Estimated by a model fitted to DFT

1. film of Cu2CdGeTe4(103) on tetragonal ZrO2(101): surrogate r²SCAN+rVV10 W_sep 0.46 J/m2
2. Cmcm CaAg(001) on P4mm BaTiO3(110): surrogate r²SCAN+rVV10 (remark: this method failed a lab check: work of separation) W_sep 1.56 J/m2
3. I-42d SiO2(101) on P312 SrGeTeO6(0001): surrogate r²SCAN+rVV10 W_sep 0.97 J/m2
4. Hf(0001) in contact with O-ended PdCoO2(0001): surrogate r²SCAN+rVV10 (remark: this method has passed no lab check, and failed one on pairs that react) W_sep 6.1 J/m2